These calculated values have been blurred a little, so none is exact.

This section concerns Cr3Si on GaP(001) (remark: this method failed a lab check: a barrier's change between two contacts on one III–V crystal; this method failed a lab check: a barrier's change between two nitrides or other such compounds on Si or Ge), whose electron barrier in approximate r2SCAN with HSE06 band edges is 1.13 eV.
Q: What is the approximate r2SCAN with HSE06 band edges electron barrier for the CuS–AlN(0001) interface (remark: this method failed its lab check)? A: 2.1 eV.
Modelling Si₀.₆Ca₀.₄O₁.₆/Si₃Ge (remark: a learned potential made the glass; this method failed its lab check) with approximate r2SCAN with hybrid band edges, one finds that the electron barrier is 2.7 eV.
Within the approximate r2SCAN with hybrid band edges approximation, the electron barrier for Si₀.₇Ga₀.₃O₁.₈₅/GaN (remark: a learned potential made the glass; this method failed a lab check: barrier for electrons) takes the value 2.8 eV.
The table lists the approximate r2SCAN with HSE06 band edges electron barrier for Ta on Ga2AsP(001) (remark: this method failed a lab check: a barrier's change between two contacts on one III–V crystal; this method failed a lab check: a barrier's change between two nitrides or other such compounds on Si or Ge) as 0.73 eV.
For the HfRh₃–AlGaAs₂(110) interface (remark: this method failed its lab check), approximate r2SCAN with HSE06 band edges gives the electron barrier as about 0.72 eV.
In the case of Ca on Ga2AsP(110) (remark: this method failed a lab check: a barrier's change between two contacts on one III–V crystal; this method failed a lab check: a barrier's change between two nitrides or other such compounds on Si or Ge), the electron barrier from approximate r2SCAN with HSE06 band edges is about 0.87 eV.
